These calculated values have been blurred a little, so none is exact

{"formula": "zinc blende InP", "case": "(Si_In–V_P) defect complex", "xc": "approximate HSE06 hybrid DFT", "binding energy (positive if they attract) (Si_In(+1) + v_P(+2) → Si_In–v_P(+3)) [eV]": -1.09}
{"formula": "wurtzite GaN", "sg": "P63mc", "case": "Be on Ga's site next to Fe on Ga's site", "xc": "approximate HSE06 hybrid DFT", "binding energy (positive if they attract) (Fermi level at the conduction band's bottom) [eV]": -0.49}
{"formula": "wurtzite AlN", "case": "Mn hopping between interstitial positions, q=+2, unpaired electrons: 5", "xc": "approximate r2SCAN meta-GGA", "migration barrier (within the (0 0 1) plane) [eV]": 1.2}
{"formula": "o-HfO₂", "sg": "Pca2₁", "case": "(Sr_Hf–Ta_Hf) defect complex", "xc": "approximate HSE06 hybrid DFT", "remark": "some electrons of Sr_Hf–Ta_Hf(-6) may be the host's own; Sr_Hf–Ta_Hf(-6) may not be converged; Sr_Hf–Ta_Hf(-7) may not be converged; some electrons of Sr_Hf–Ta_Hf(-7) may be the host's own", "transition level above valence band (-6/-7) [eV]": 5.62}